Crystal, Space group, Functional, Remark, Result
ZrSe2O8, "Pnma, no. 62", ML-DFT (r2SCAN), -, energy of formation -1.43 eV per atom
amorphous Fe81B10Ti9, -, ML-DFT (r2SCAN), a learned potential made the glass, formation energy 0.05 eV/atom
scheelite-structured CaWO4 (112) with an Os (0001) overlayer, -, ML-r2SCAN+rVV10 with HSE06 band edges, -, electron barrier 1.61 eV
PtAl2Ga3Nd3O14, "P321, no. 150", ML-r2SCANh, without LO-TO splitting, top optical phonon 846 cm⁻¹